Estimates, from a fitted model

ML-estimated band gap energy [electronvolts]:
Na3AlAs1.92P0.08: 1.37
Ba4Ta0.8Nb1.2SO12: 3.81
Rb0.85K0.15LiMo3O10: 3.24
CsPrGeS4 (P212121): 3.28
Rb2NaVO4: 3.90
LiMgAs0.4P0.6: 1.79
Mg0.9Cd0.1O: 5.84
CsYGeS4: 3.26